Formula & Space group & Theory & Conduction-band effective mass [m_e] \\
\hline
Na$_{6}$VHg$_{3}$AsO$_{11}$ & R3 & ML-r²SCAN & 0.6 \\